ML estimates for real and hypothetical materials (not first-principles results).

Calculations on amorphous Ge0.46Te0.37Sb0.17 with ML-r²SCAN+D3 (remark: a learned potential made the glass) yield a ΔEf of 0.06 eV atom⁻¹.

With ML-r2SCAN, we obtain for the H impurity in Rh at T = 400 K a free energy change per solute atom on segregation from the bulk to grain boundaries of -0.41 eV.

Calculations on an InGaAs (In content 50%)/In0.25Al0.1875Ga0.5625As heterostructure, strained to InP (001) with ML-HSE06 with spin–orbit coupling (remark: this method failed a lab check) yield an Ec(second layer) - Ec(first layer) of 0.26 eV.

With ML-r2SCAN, we obtain for crystalline W3YN4 in contact with amorphous Al2O3, with 2 O/nm² at the interface (remark: a learned potential made the glass; this method failed a lab check) a WF_eff of 4.20 eV.

Calculations on HfPd3 on GaN(10-10) with ML-r2SCAN yield an energy per unit interface area of 1.50 J m-2.

Calculations on BiAl2Ba4SbSe10 (#2) with ML-r2SCAN yield a predicted VBM–CBM gap of 2.06 eV.

Calculations on IrNi6Fe (#187) with ML-r2SCAN yield a plasma frequency ωp of 4.57 eV.

With ML-HSE06, we obtain for ordered Hg0.75Cd0.25Te (#121) a predicted VBM–CBM gap of 0.32 eV.

Calculations on Er(Hf) in HfO2 (#14) with ML-PBE0 (remark: further charges may be stable; 4f levels left out) yield a (0/-1) defect level above the top of the valence band of 0.88 eV.

With ML-r2SCAN, we obtain for Zr3In in contact with amorphous SiO2 (remark: a learned potential made the glass; this method failed a lab check) a WF_eff of 3.88 eV.

Calculations on V2CdCeO8 (#119) with ML-r2SCAN yield an effective mass of electrons of 43 m₀.

With ML-r²SCAN+rVV10, we obtain for amorphous Si92Ir8 oxynitride with 73% N (remark: a learned potential made the glass) a density of 3.40 g/cm³.

Calculations on GaAs0.4375P0.5625/Al0.4375Ga0.5625As on GaAs(001) with ML-HSE06 with spin–orbit coupling (remark: this method failed a lab check) yield an Ec(second layer) - Ec(first layer) of 0.11 eV.

With ML-r²SCAN+U, we obtain for VTiZrO6 (#40) a predicted VBM–CBM gap of 1.18 eV.

Calculations on ordered Cd0.5Zn0.5Al2O4 (#2) with ML-r²SCAN+rVV10 yield a predicted VBM–CBM gap of 3.39 eV.

With ML-r²SCAN with HSE06 band edges, we obtain for N(Al) in ordered Ga0.75Al0.25N (#215) (Δμ at the growth limit of lowest defect ΔHf) (remark: further charges may be stable) an energy of defect formation with the Fermi level at the gap centre of 8.41 eV.

Calculations on amorphous Y42Si36Al15Ti7 oxynitride with 29% N with ML-HSE06 (remark: a learned potential made the glass) yield a predicted electronic band gap taking tail states into account of 3.77 eV.

Calculations on BeB2S4 (#2) with ML-r2SCAN yield a modulus of rigidity of 64 GPa.

Calculations on a CaOCuAs2(11-20) slab (#186) with ML-r2SCAN yield a r2SCAN-calculated hydrogen adsorption energy ΔE_H of -0.43 eV.

With ML-r²SCAN+U, we obtain for W3Pt2OsGa2Mg2Sr2Ba8O30 (#71) (remark: without LO-TO splitting) a maximum zone-center phonon frequency (no LO-TO splitting) of 840 cm⁻¹.

Calculations on V(O)[0] in hexagonal FeYO3 (#194) (O-rich conditions) with ML-r2SCAN yield a formation enthalpy of 4.16 eV.

Calculations on Hf2Gd2O7 (#12) with ML-r2SCAN yield a modulus of rigidity of 30.5 GPa.

Calculations on amorphous silicon strontium oxynitride (Sr/(Si+Sr) = 0.22, N/(N+O) = 0.36) with ML-r2SCAN (remark: a learned potential made the glass) yield a ΔEf of -2.29 eV atom⁻¹.

Calculations on GdSi3 (#63) with ML-r2SCAN yield a formation enthalpy of -0.40 eV atom⁻¹.

Calculations on In3Zn5Tl2Sb5Te5 (#2) with ML-r2SCAN yield an electronic part of the relative permittivity at the r²SCAN level of 12.9.

Calculations on CuWO4 (C2/c) with ML-r²SCAN+U yield a modulus of rigidity of 36.7 GPa.

With ML-r2SCAN, we obtain for HfHgF6 (#148) a bulk modulus K of 12.1 GPa.

Calculations on TaI·H2O (#63) with ML-r2SCAN (remark: without LO-TO splitting) yield a maximum zone-center phonon frequency (no LO-TO splitting) of 2665 cm⁻¹.

Calculations on the FeGa2S4 bilayer with ML-r²SCAN+rVV10 (remark: this method failed a lab check) yield a work of separation W_sep of 0.263 J m-2.

Calculations on C8F10O8As2U (P21/c) with ML-r²SCAN+rVV10 yield a bulk modulus K of 15.5 GPa.

With ML-HSE06, we obtain for a Ba2SiO4(111) slab (#70) (from the bulk band edges) an ionisation energy of 4.35 eV.

With ML-r²SCAN+rVV10, we obtain for amorphous boron aluminum barium oxynitride (Al/(B+Al+Ba) = 0.37, Ba/(B+Al+Ba) = 0.08, N/(N+O) = 0.41) (remark: a learned potential made the glass) a Young's modulus of 92 GPa.